Estimates for ideal, clean interfaces

At the ML-r²SCAN+rVV10 level, a Pd (110)/V6Si5 (011) junction shows a work per unit area to separate the interface into two free surfaces of 4.44 J/m2.
At the ML-r²SCAN+rVV10 level, an AgGaTe2 (101)/Ba4As2O (110) junction shows a work per unit area to separate the interface into two free surfaces of 0.89 J/m2.
At the ML-r²SCAN+rVV10 level, an AlP (110)/LaScO3 (100) junction shows a work per unit area to separate the interface into two free surfaces of 2.03 J/m2.
According to ML-r²SCAN+rVV10, a PtSb (10-10)/WB (001) junction has a work per unit area to separate the interface into two free surfaces of 1.74 J/m2.
At the ML-r²SCAN+rVV10 level, CuPd (110) on RuB2 (210) (remark: this method has passed no lab check, and failed one on pairs that react) shows a reversible work per unit area to separate the interface into two free surfaces of 3.45 J/m2.
At the ML-r²SCAN+rVV10 level, a PdHg (101)/Pd2B (010) junction shows a work per unit area to separate the interface into two free surfaces of 2.6 J/m2.
At the ML-r²SCAN+rVV10 level, a TiSi2 (010) (Cmcm)/PtGe (001) junction shows a work per unit area to separate the interface into two free surfaces of 2.68 J/m2.
According to ML-r²SCAN+rVV10, a MgB2 (10-10)/TiC (100) junction has a work per unit area to separate the interface into two free surfaces of 4.54 J/m2.